Estimates for ideal, clean interfaces

| Compound | Method | Remark | Interfacial work of separation [J/m²] |
|---|---|---|---|
| C54-type TiSi2(001)–Sr(001) interface | ML-predicted r²SCAN+rVV10 | this method has passed no lab check, and failed one on pairs that react | 1.44 |
| P63/mmc Nd(0001) on Pnma Ni2Ge(100) | ML-predicted r²SCAN+rVV10 | - | 3.09 |
| orthorhombic Ru4Si3(001) on a MoSi2-type OsAl2(001) substrate | ML-predicted r²SCAN+rVV10 | this method failed a lab check: work of separation | 3.26 |
| P63/mmc Zr2InN(10-10) on Pm-3m HoTl(110) | ML-predicted r²SCAN+rVV10 | - | 1.63 |
| TiAl(101) on LiTaO3(10−10) (lithium niobate structure) | ML-predicted r²SCAN+rVV10 | this method failed a lab check: a work of adhesion's change between two substrates | 2.04 |
| Pm-3m Sr3SnO(100) on P63/mmc Sm(0001) | ML-predicted r²SCAN+rVV10 | - | 1.49 |
| LiGaO2(100)–Sb(0001) interface | ML-predicted r²SCAN+rVV10 | this method failed a lab check: a work of adhesion's change between two substrates | 0.73 |
| orthorhombic YSi(111) on an orthorhombic ScGe(010) substrate | ML-predicted r²SCAN+rVV10 | - | 1.66 |
| cubic Li3Sb(110) on a cubic GaP(110) substrate | ML-predicted r²SCAN+rVV10 | - | 0.86 |
| cubic Mo3Ga(111) on a cubic TmAu(100) substrate | ML-predicted r²SCAN+rVV10 | - | 3.51 |
| cubic Bi4Si3O12(100) on a rock-salt NaI(100) substrate | ML-predicted r²SCAN+rVV10 | - | 0.38 |
| Im-3m K(100) on Cmcm YGe3(010) | ML-predicted r²SCAN+rVV10 | - | 1.34 |
| CoSi(001)–Ca(111) interface | ML-predicted r²SCAN+rVV10 | this method has passed no lab check, and failed one on pairs that react | 2.57 |
| Pm-3n Mo3Si(100) on Im-3m Cr(111) | ML-predicted r²SCAN+rVV10 | - | 4.41 |
| orthorhombic Sb2Se3(100) on a rhombohedral SrCN2(01-12) substrate | ML-predicted r²SCAN+rVV10 | - | 0.32 |
| Al(111) on Ta-ended Ta2N(10−11) (ε-Fe2N structure) | ML-predicted r²SCAN+rVV10 | this method has passed no lab check, and failed one on pairs that react | 3.63 |